Approximate values from a learned model for real and hypothetical materials (not simulated directly):

compound & symmetry & functional & highest spin moment in any atom-centred sphere [Bohr magnetons] \\
\hline
tetragonal MgMn₃Te₄ & P-4m2, no. 115 & ML-r2SCAN+rVV10 & 4.33 \\